Formula  Space group  Method  Electron mass (along c) [m_e]
P3OsO7  P-3  ML-r²SCAN  11.5
Tl2BaCr2O8  R-3m  ML-r²SCAN  5.7
CsGeF5  P4/mmm  ML-r²SCAN  0.64
La2ZnNiO6  R-3  ML-r²SCAN+U  0.89
Mg2GeS3  Immm  ML-r²SCAN  1.73
Gd2H4S  R-3m  ML-r²SCAN  1.42
Rb3In(O2)4  I-42m  ML-r²SCAN  2.12
Na6Li2MnHg3F16  P-1  ML-r²SCAN+U  0.67
Ba5Sn2Sb6  Pbam  ML-r²SCAN+rVV10  0.118
Ba3MnTiSiO9  P63mc  ML-r²SCAN  13.3
BaRuPoO5  C2/c  ML-r²SCAN+U  0.65
ZnI2  Ibam  ML-r²SCAN+rVV10  0.57